Values estimated by a neural network for possibly hypothetical materials.

When K$_{4}$CuSi$_{2}$O$_{7}$ (P$\bar{1}$) is calculated with ML-r²SCAN and HSE06, the electronic part of the relative permittivity (ε$_{el}$) is 2.49.